Neither calculated nor measured, every value below is a machine-learned model's estimate of what the named method would find. Some random noise has been added.

The value we adopt for the ML-r2SCAN dopant segregation energy of the barium monogermanide/silicon(111) interface with the Na interstitial (remark: an idealized interface) is about -1.14 eV.
Our ML-r2SCAN estimate of the interface segregation energy (referenced to the dopant inside the semiconductor, negative if the best interface site attracts it) for Sb on the Si sublattice where PdSn3 (relaxed from COD 1536193) meets silicon(110) (remark: an idealized interface) is -1.1 eV.
With the ML-r2SCAN functional, the segregation energy (minimum dopant energy over interface sites minus its energy within the semiconductor) for interstitial Sc at the silicon(001) face beneath a layer of zirconium digermanide (remark: an idealized interface) works out to about -1.9 eV.
We report the ML-HSE06 Eb for neutral pair from neutral constituents (positive = bound) for Zn on La's site next to interstitial Co in rhombohedral LaAlO3 (R-3c) as 5.4 eV.
The ML-HSE06 functional places the binding energy of the complex for neutral defects (isolated defects minus complex) for the Ti-Si pair (Ti$_{i}$–Si$_{Ge}$) in diamond-cubic Ge at about 0.5 eV.
We consider the Fe_i defect at the interface of germanium(110) with an overlayer of zirconium disilicide (C49) (remark: an idealized interface), for which the ML-r2SCAN best-site segregation energy is about -3.58 eV.
Entry for scandium(0001) in contact with ditungsten carbide (111) across an interface containing an amount of B equivalent to 1.29 ML (remark: not checked against measurements): ML-r2SCAN interfacial work of separation = 3.3 J/m2.
Applied to Ba on Zn's site next to S on O's site in wurtzite ZnO (P63mc), ML-HSE06 gives the binding energy (positive if they attract) (between neutral defects) as 0.1 eV.
Going by ML-HSE06, the binding energy (positive if they attract) (between neutral defects) for Be on Si's site next to Cd on Si's site in zinc-blende SiGe (F-43m, an ordered alloy) should be about 0.82 eV.
For a vacancy decorated with two Sn and two Te on adjacent substitutional sites in diamond cubic Si (Fd-3m), the vacancy-dopant cluster binding energy (amount by which the neutral cluster lies below all its isolated neutral parts) expected from ML-HSE06 is 6.94 eV.
In ML-r²SCAN+rVV10, the relaxed separation work associated with the indium(101)/baddeleyite-type hafnium oxide (-111) junction incorporating 1.2e15 atoms/cm² of C (remark: this method failed a lab check: a work of adhesion's change between two substrates) is 0.73 J/m2.
The entry for the Fe_Si-Ga_Si associate in zinc-blende SiGe (ordered alloy) records the ML-HSE06 binding energy (positive if they attract) (between neutral defects) as about 0.4 eV.
